cubic NaLa4Rh6Ga6(211) surface in Im-3m was studied in ML-r2SCAN, where its surface energy γ equals 1.10 J m⁻². fergusonite-type EuTaO4 was studied in ML-r2SCAN, where its average linear thermal expansion coefficient at room temperature equals 8.0 ppm/°C. Within ML-HSE06 + spin-orbit coupling, the MgS–ZnS1−xSex (x = 0.625) heterointerface, coherently strained to (001)-oriented Si0.625Ge0.375 (remark: this method failed a lab check) is found to have a VBM of MgS relative to ZnS0.375Se0.625 of -1.49 eV. orthorhombic CaScAg4 in Cmmm was studied in ML-r2SCAN, where its predicted band gap Eg equals 0.00 eV. monoclinic K2CrSeBr15 in P2 was studied in ML-r2SCAN+rVV10, where its E_f equals -0.66 eV per atom. Within ML-r2SCAN+U+rVV10, C8H6MoO3 in P21/c is found to have a shear modulus μ of 6.2 GPa. Within ML-r2SCAN+rVV10, P41212 SiO2(001) on C2/m Sc2Si2O7(110) (remark: this method failed a lab check) is found to have a work of separation of 2.16 J m⁻². Within ML-r2SCAN+rVV10, a-SiTaOxNy (Si:Ta = 76:24, O:N = 80:20) (remark: a learned potential made the glass) is found to have a formation energy relative to the pure elements of -2.52 eV per atom.